| Crystal | Symmetry | System | Theory | Remark | Formation energy with the Fermi level at midgap [eV] |
|---|---|---|---|---|---|
| YScSi4O11 | P-1 | Mg on Y's site, in the growth that favours it most | ML-r²SCAN with HSE06 band edges | further charges may be stable | 0.3 |